A fitted model's guesses for materials that may not exist (not calculations)

We ran ML-r²SCAN+rVV10 on amorphous 40.5ZnO·37SnO2·15.6Ga2O3·6.9HfO2 (remark: a learned potential made the glass) and found that its ρ is 6.23 g/cm³.

When the Sb3TeSe3(310) surface [I-43m] is calculated with ML-r²SCAN+rVV10, the vacuum work function is 4.38 eV.

When GaGeSe [P3m1] is calculated with ML-r²SCAN and r²SCAN+rVV10, the electronic dielectric constant is 9.0.

We ran ML-r²SCAN, averaged at 300 K, over all directions on lithium bichromate [C2/c] and found that its ⟨mh*⟩ is 10.6 m0.

We ran ML-r²SCAN+rVV10 on Zn18H41C10N3 [P4_2] and found that its heat of formation is -0.07 eV per atom.

We ran ML-r²SCAN with HSE06's shift on amorphous Ge23Se63S14 (remark: a learned potential made the glass; this method failed a lab check) and found that its estimated optical band gap (Tauc) is 1.85 eV.

When Mg(0001) on TiSi2(010) (C54 structure) is calculated with ML-r²SCAN+rVV10 (remark: this method failed a lab check), the reversible work per unit area to separate the interface into two free surfaces is 1.78 J m⁻².

We ran ML-PBEsol on Mn2Co12P7 [P21/m] and found that its heat of formation is -0.61 eV per atom.

We ran ML-PBEsol on LiSrGaN2 [P2_1/c] and found that its incompressibility is 100 GPa.

When MgZnSe2 [I-42d] is calculated with ML-r²SCAN+rVV10, quasi-harmonic to first order, the mean linear thermal expansion coefficient at 300 K from r2SCAN is 6.2 ×10⁻⁶ K⁻¹.

We ran ML-r²SCAN+rVV10 on the (210) surface of AgNbO4 [P21/m] and found that its VBM depth below vacuum is 7.25 eV.

When LiSrBiMoO6 [Pna2_1] is calculated with ML-r2SCAN, the modulus of rigidity is 21.4 GPa.

When Hf5AsSb3 [P6_3/mcm] is calculated with ML-r2SCAN, the modulus of rigidity is 54 GPa.

We ran an ML model of a dielectric-dependent hybrid+SOC on KTaO3/Sr0.5Pb0.5ZrO3 on SrTiO3(001) (remark: this method failed a lab check) and found that its Ec(Sr0.5Pb0.5ZrO3) - Ec(KTaO3) is 1.43 eV.

We ran ML-r2SCAN on NdMn2Fe3S8 [P3m1] and found that its incompressibility is 57 GPa.

When Rh6Zn5In [Cmmm] is calculated with ML-r2SCAN, the incompressibility is 193 GPa.

When Na5AgF6 [C2/m] is calculated with ML-r²SCAN+rVV10, the electron effective mass m* is 0.61 m0.

When Sb3Mo on amorphous SiO2 is calculated with ML-r2SCAN (remark: a learned potential made the glass; this method failed a lab check), the WF_eff is 4.44 eV.

We ran ML-r2SCAN on Mn2BiSb [Pmmn] and found that its modulus of rigidity is 28.7 GPa.

We ran ML-r2SCAN on Cu2ZnSiTe2Se2 [P1] (temperature: 300) and found that its average LTC at 300 K excluding isotope scattering, from r2SCAN Boltzmann transport calculations is 5.9 W/mK.

When In0.6875Al0.3125As0.75Sb0.25/GaP0.25Sb0.75 on AlAs(001) is calculated with ML-HSE06+SOC (remark: this method failed a lab check), the Ev(In0.6875Al0.3125As0.75Sb0.25) - Ev(GaP0.25Sb0.75) is -0.33 eV.

When Y and Fe on each other's sites in Y3FeN4 [I-43m] (charge: 0) is calculated with ML-r2SCAN, the antisite pair formation energy (nearby sites) is 2.34 eV.

When Zr4Ag7Hg7PdSe7 [I4mm] is calculated with ML-r²SCAN+rVV10, the estimated bandgap is 0.00 eV.

We ran ML-r2SCAN on La4Pd12Cu [Im-3m] and found that its modulus of rigidity is 31.7 GPa.